Pt<sub>3</sub>Au<sub>2</sub>V in No. 11
functional: ML-r2SCAN meta-GGA
unscreened plasma frequency: 3.4 eV

LaPb<sub>2</sub>Cl<sub>2</sub>F<sub>5</sub> in No. 164
functional: ML-r2SCAN+rVV10
shear modulus: 22 GPa

PtZr<sub>6</sub>Ge<sub>2</sub> in No. 189
functional: ML-r2SCAN meta-GGA
shear modulus: 63 GPa

V<sub>3</sub>Sr<sub>2</sub>O<sub>8</sub> in No. 173, at 300 kelvin
functional: ML-r2SCAN+U
k<sub>L</sub> (no isotope scattering): 1.9 W m-1 K-1

Ga<sub>2</sub>BaI<sub>8</sub> in No. 12
functional: ML-r2SCAN+rVV10
electron band mass: 0.7 m_0

Ag5PS4Br2 in Amm2
functional: ML-r2SCAN meta-GGA
optical permittivity ε<sub>opt</sub>: 6.0

Th<sub>4</sub>LaN<sub>5</sub> in No. 166
functional: ML-r2SCAN, quasi-harmonic to first order
r2SCAN-calculated average linear thermal expansivity at T = 300 K: 7 10⁻⁶/K

SiMoF<sub>3</sub> in No. 62
functional: ML-HSE06 hybrid DFT
ΔH<sub>f</sub>: -2.2 eV per atom

ZnCo<sub>8</sub>Hf<sub>3</sub>(0001) surface in No. 160
functional: ML-r2SCAN meta-GGA
specific surface energy: 2.2 J/m2

P63/mmc InGaO3(10-12) on Pnma Sr2Sn(100)
functional: ML-r2SCAN+rVV10 with HSE06 band edges
valence-band offset (InGaO<sub>3</sub> minus Sr<sub>2</sub>Sn): -3.7 eV

AlCu<sub>4</sub>C<sub>2</sub>Sb in No. 187
functional: ML-r2SCAN meta-GGA
bulk modulus B: 139 GPa

ZnCu<sub>2</sub>SiTe<sub>3</sub>S in No. 8, antimony on the silicon site (Sb<sub>Si</sub>), growth conditions giving the lowest defect formation energy
functional: ML-r2SCAN with HSE06 band edges
remark: further charges may be stable
formation energy with the Fermi level at midgap: 1.2 eV

Bi(0001)/MgO(100) contact
functional: ML-r2SCAN+rVV10 with HSE06 band edges
remark: this method failed a lab check
Schottky barrier to the conduction band: 4.2 eV

SnMgAg<sub>2</sub>S<sub>4</sub> in No. 82
functional: ML-r2SCAN and r2SCAN+rVV10
ε<sub>s</sub>: 8

Ta<sub>2</sub>Li<sub>16</sub>ON<sub>8</sub> in No. 148
functional: ML-r2SCAN meta-GGA
shear modulus: 67 GPa

crystalline Ni<sub>3</sub>Ti gate on a-Al<sub>2</sub>O<sub>3</sub>
functional: ML-r2SCAN meta-GGA
remark: a learned potential made the glass
work per unit area to separate the interface without relaxation: 3.0 J/m2